The (01-1) surface of Rb2SnO2 in P-1 was studied in ML-r2SCAN+rVV10, where its surface energy equals 0.34 J m-2.
Within ML-r2SCAN, tetragonal In$_{3}$Rh$_{4}$V (0 0 1) in I4/mmm, no. 139 is found to have a surface energy of 1.57 J m-2.
rhombohedral HgH$_{18}$C$_{29}$S$_{2}$N$_{4}$O$_{4}$ (0001) in R3, no. 146 was studied in ML-r2SCAN+rVV10, where its surface energy equals 0.11 J m-2.
orthorhombic Ga$_{2}$Hf$_{2}$GeSi (0 1 0) in Cmcm, no. 63 was studied in ML-r2SCAN, where its surface energy equals 1.23 J m-2.